Estimates, from a fitted model

# ML-estimated fundamental gap [eV]; ML-estimated high-frequency relative permittivity
LaNd3Se6 is 1.54, 8.4
InAs0.02Sb0.98 is 0.17, 15.2
Rb0.5Cs1.5SnBr3Cl3 is 3.25, 2.96
Cu2ZnGeO3.1Se0.9 is 1.85, 5.6
In0.9Ga0.1As is 0.48, 12.2
In0.63Ga0.37P is 1.80, 9.2
Zn2TiO3F2 is 3.55, 3.65
CsFeAuTe2 is 1.07, 7.3